Estimated by a model fitted to DFT

compound & functional & remark & work of separation W$_{sep}$ [J/m2] \\
\hline
Cu(111) (Fm$\bar{3}$m) deposited on Bi$_{4}$Te$_{3}$(10$\bar{1}$1) (R$\bar{3}$m) & ML-predicted r²SCAN+rVV10 & this method failed a lab check: work of separation & 1.6 \\